- monoclinic Cu2Fe3VN6O24 (space group P2/m, No. 10): ML-r2SCAN+U effective hole mass 9 m_0
- Rb2PbHgCl4 (space group C2/m): ML-r2SCAN+rVV10 effective hole mass 1.6 m_0
- rhombohedral Mn7Li5O16 (space group R3, No. 146): ML-r2SCAN+U effective hole mass 13 m_0
- tetragonal CdAgF4 (space group I4/mcm, No. 140): ML-r²SCAN effective hole mass 14 m_0
- KAu(BrO3)4 (space group P1): ML-r²SCAN effective hole mass 14 m_0
- monoclinic H6C7N (space group C2, No. 5): ML-r2SCAN+rVV10 effective hole mass 5 m_0
- trigonal Mo4YNdKCsO16 (space group P-3m1, No. 164): ML-r²SCAN effective hole mass 8 m_0
- monoclinic VS3 (space group P2_1/m, No. 11): ML-r2SCAN+rVV10 effective hole mass 1.9 m_0
- cubic CrCaBa2O6 (space group Fm-3m, No. 225): ML-r²SCAN effective hole mass 2.7 m_0
- MgInTcF6 (space group P-31c): ML-r2SCAN+U effective hole mass 5 m_0
- triclinic C12H11NO4 (space group P-1, No. 2): ML-r2SCAN+rVV10 effective hole mass 8 m_0
- Cs3SI (space group Pnma): ML-r²SCAN effective hole mass 8 m_0